Estimated by a model fitted to DFT

formula & theory & remark & work of separation [J/m^2] \\
\hline
tetragonal SmSF(001)/tetragonal AlGaAs$_{2}$(100) [zincblende (110)] & ML-estimated r2SCAN+rVV10 & - & 0.8 \\
rhombohedral Sb(0001)/cubic DyH$_{2}$(110) & ML-estimated r2SCAN+rVV10 & - & 0.72 \\
cubic TmAu(100)/rhombohedral Al$_{2}$O$_{3}$(0001) & ML-estimated r2SCAN+rVV10 & this method failed a lab check: work of separation & 2.25 \\
tetragonal HfH$_{2}$(101)/tetragonal Zr$_{3}$GeO$_{8}$(001) & ML-estimated r2SCAN+rVV10 & this method failed a lab check: work of separation & 1.73 \\
trigonal PtS$_{2}$(0001)/orthorhombic Ca$_{2}$Sn(001) & ML-estimated r2SCAN+rVV10 & - & 1.1 \\
Ni(001) on Re-ended ReB2(0001) (rhenium diboride structure) & ML-estimated r2SCAN+rVV10 & this method has passed no lab check, and failed one on pairs that react & 5.6 \\
rhombohedral RbTbSe$_{2}$(10-11)/cubic Rb$_{2}$Se(110) & ML-estimated r2SCAN+rVV10 & - & 0.38 \\
orthorhombic Rh$_{2}$O$_{3}$(001)/cubic C(110) & ML-estimated r2SCAN+rVV10 & - & 3.74 \\
P42/mbc SeO2(100) on R-3c IrF3(0001) & ML-estimated r2SCAN+rVV10 & - & 0.99 \\
rhombohedral CuGaO$_{2}$(01-12)/orthorhombic Rb$_{2}$PtS$_{2}$(011) & ML-estimated r2SCAN+rVV10 & - & 0.67 \\
P42/mnm CrO2(101) on P63/mmc WS2(0001) & ML-estimated r2SCAN+rVV10 & this method failed a lab check: work of separation & 0.47 \\
trigonal ZrTe$_{2}$(0001)/cubic Ta(100) & ML-estimated r2SCAN+rVV10 & - & 2 \\
orthorhombic Si$_{2}$N$_{2}$O(110)/hexagonal AlN(0001)A & ML-estimated r2SCAN+rVV10 & - & 2.47 \\
tetragonal TaMoN(001)/hexagonal NbN(10-12) & ML-estimated r2SCAN+rVV10 & - & 2.86 \\
cubic TbAs(100)/cubic PbSe(100) & ML-estimated r2SCAN+rVV10 & this method failed a lab check: work of separation & 0.53 \\
Mo(110)/scheelite-type HfGeO$_{4}$(001) interface & ML-estimated r2SCAN+rVV10 & this method failed a lab check: a work of adhesion's change between two substrates & 2.42 \\